Estimated by a model fitted to DFT

compound	symmetry	case	method	result
MgO	Fm-3m	vacancy of O next to interstitial Co	ML-HSE06 hybrid DFT	binding energy (positive if they attract) (v_O(+2) + Co_i(+3) → v_O–Co_i(+5)) -2.14 eV
sinoite (disilicon dinitride oxide)	-	I–Na defect pair (I_O–Na_Si)	ML-predicted HSE06 hybrid DFT	binding energy (positive if they attract) (I_O(+1) + Na_Si(-3) → I_O–Na_Si(-2)) 3.38 eV
α-alumina	R3̄c, rhombohedral	Nb–C defect pair (Nb_Al–Cᵢ)	estimated HSE06 hybrid DFT	binding energy (positive if they attract) (Nb_Al(0) + C_i(0) → Nb_Al–C_i(0)) 2.44 eV
beta-Ga2O3	C2/m	As on Ga's site next to Mg on Ga's site	ML-HSE06 hybrid DFT	binding energy (positive if they attract) (between neutral defects) 2.57 eV
h-BN	P63/mmc	interstitial Co next to interstitial F	ML-predicted HSE06 hybrid DFT	binding energy (positive if they attract) (between neutral defects) 5.29 eV
CdTe (cadmium telluride)	-	Si–vacancy defect pair (Si_Cd–Va_Cd)	ML-estimated HSE06 hybrid DFT	binding energy (positive if they attract) (between neutral defects) 2.77 eV
baddeleyite (zirconia)	-	S–vacancy defect pair (S_O–Va_Zr)	ML-estimated HSE06 hybrid DFT	binding energy (positive if they attract) (between neutral defects) 5.05 eV
GaN (gallium nitride)	-	Mn–Sb defect pair (Mn_Ga–Sb_Ga)	ML-HSE06 hybrid DFT	binding energy (positive if they attract) (Fermi level at the conduction band's bottom) 0.96 eV
InGaZnO₄ (IGZO)	P2/m, monoclinic	Ca–Li defect pair (Ca_Ga–Li_Zn), alloy with ordered site occupancy	estimated HSE06 hybrid DFT	binding energy (positive if they attract) (Ca_Ga(-1) + Li_Zn(0) → Ca_Ga–Li_Zn(-1)) 0.28 eV
fluorite ceria	-	Mo–Sn defect pair (Mo_Ce–Sn_Ce)	estimated HSE06 hybrid DFT	binding energy (positive if they attract) (Mo_Ce(0) + Sn_Ce(-1) → Mo_Ce–Sn_Ce(-1)) 0.19 eV
2H-tungsten disulfide	P6₃/mmc, hexagonal	Na–Ti defect pair (Na_W–Ti_W)	estimated HSE06 hybrid DFT	binding energy (positive if they attract) (Na_W(-1) + Ti_W(0) + h⁺ → Na_W–Ti_W(0)) 0.95 eV
4H-SiC	P63mc	Pt on Si's site next to interstitial H	ML-estimated HSE06 hybrid DFT	binding energy (positive if they attract) (between neutral defects) 2.71 eV
GaP (gallium phosphide)	-	complex formed by P-site F and a vanadium interstitial	ML-predicted HSE06 hybrid DFT	binding energy (positive if they attract) (Fermi level at mid-gap) 1.17 eV
GaAs (gallium arsenide)	-	Ga–Sr defect pair (Ga_As–Sr_Ga)	ML-predicted HSE06 hybrid DFT	binding energy (positive if they attract) (Ga_As(-1) + Sr_Ga(-1) → Ga_As–Sr_Ga(-2)) -0.08 eV
α-quartz germanium dioxide	-	Na–vacancy defect pair (Na_Ge–Va_Ge)	ML-estimated HSE06 hybrid DFT	binding energy (positive if they attract) (Na_Ge(-3) + v_Ge(0) → Na_Ge–v_Ge(-3)) 2.22 eV
diamond cubic Si	Fd-3m	interstitial Co next to interstitial Mn	ML-HSE06 hybrid DFT	binding energy (positive if they attract) (Co_i(+1) + Mn_i(+1) → Co_i–Mn_i(+2)) 0.06 eV
zinc-blende SiGe	F-43m	B on Ge's site next to N on Ge's site, an ordered alloy	ML-predicted HSE06 hybrid DFT	binding energy (positive if they attract) (between neutral defects) 0.57 eV
low quartz (silica)	-	vacancy–N defect pair (Va_Si–Nᵢ)	ML-predicted HSE06 hybrid DFT	binding energy (positive if they attract) (v_Si(-2) + N_i(-1) → v_Si–N_i(-3)) 2.37 eV
wurtzite ZnO	P63mc	Na on Zn's site next to Re on Zn's site	ML-estimated HSE06 hybrid DFT	binding energy (positive if they attract) (Na_Zn(-1) + Re_Zn(+1) → Na_Zn–Re_Zn(0)) 0.59 eV
wurtzite beryllium oxide	-	vacancy–Cu defect pair (Va_O–Cuᵢ)	ML-predicted HSE06 hybrid DFT	binding energy (positive if they attract) (Fermi level at the valence band's top) -2.17 eV
monoclinic HfO2	P21/c	Cd on Hf's site next to Ta on Hf's site	ML-HSE06 hybrid DFT	binding energy (positive if they attract) (Cd_Hf(-1) + Ta_Hf(+1) → Cd_Hf–Ta_Hf(0)) 0.41 eV
C (carbon)	Fd3̄m, cubic	La–vacancy defect pair (La_C–Va_C)	surrogate HSE06 hybrid DFT	binding energy (positive if they attract) (Fermi level at mid-gap) 9.72 eV
AlN (aluminum nitride)	-	Be–Fe defect pair (Be_Al–Fe_Al)	estimated HSE06 hybrid DFT	binding energy (positive if they attract) (Fermi level at mid-gap) 0.11 eV
HfZrO4	Pc	N on O's site next to a vacancy of Zr, an ordered alloy	ML-estimated HSE06 hybrid DFT	binding energy (positive if they attract) (N_O(+2) + v_Zr(-1) → N_O–v_Zr(+1)) 4.98 eV